Estimated by a model fitted to DFT

[ML-predicted HSE06 hybrid DFT] orthorhombic HfO2 [Pca2_1], v_{O}–Re_{Hf} complex: binding energy Eb (energy cost of separating the pair) for Re_{Hf}^2+ + v_{O}^2+ -> (Re_{Hf}–v_{O})^4+ = -0.35 eV
[estimated r2SCAN meta-GGA] 4H-SiC, diffusion of Si-site Mo via Si vacancies, charge state +1: migration barrier = 5.71 eV
[ML-predicted HSE06 hybrid DFT] monoclinic ZrO2 [P2_1/c], W_{Zr}–Sc_{Zr} complex: binding energy Eb (energy cost of separating the pair) for Sc_{Zr}^- + W_{Zr}^- -> (Sc_{Zr}–W_{Zr})^2- = -0.13 eV
[surrogate HSE06 hybrid DFT] GaN, Mn_{i}–v_{N} complex: binding energy Eb (energy cost of separating the pair) for v_{N}^0 + Mn_{i}^0 -> (v_{N}–Mn_{i})^0 = 2.13 eV
[ML-estimated HSE06 hybrid DFT] beta-Ga2O3, Fe_{i}–Be_{Ga} complex: binding energy Eb (energy cost of separating the pair) for Be_{Ga}^- + Fe_{i}^+ -> (Be_{Ga}–Fe_{i})^0 = 0.97 eV
[ML-predicted r2SCAN meta-GGA] corundum Al2O3, diffusion of Al-site Nb via Al vacancies, charge state -1: migration barrier = 2.74 eV
[ML-HSE06 hybrid DFT] Si, Cl_{i}–Ge_{Si} complex: binding energy Eb (energy cost of separating the pair) for EF at the CBM = -0.05 eV